Compound, Space group, Functional, K_0 [GPa]
Ca4O6Ti, Cc, ML-r²SCAN, 110
YZn2Ga2, P4/nmm, ML-r²SCAN, 87
MgO6Pd2Pt, Cmmm, ML-r²SCAN, 201
Ca3In2O7, I4/mmm, ML-r²SCAN+U, 120
SrMg2Pt4, I4/mmm, ML-GGA-PBEsol, 122
ordered Ba6Sn7Se2.5S17.5, Pna21, ML-r²SCAN+rVV10, 39
ordered YPt2Sn1.5Si0.5, P-4m2, ML-r²SCAN, 129
Al5As3Se3, Ibam, ML-r²SCAN+rVV10, 50
Ge4In3Mo9Rh12Zn6, R-3m, ML-r²SCAN, 203
GeRhSe, P21, ML-r²SCAN, 130
Ge2HfO18Tc2V4, P-1, ML-r²SCAN, 228
AgCd2Mg3Nd3, P-62m, ML-r²SCAN, 50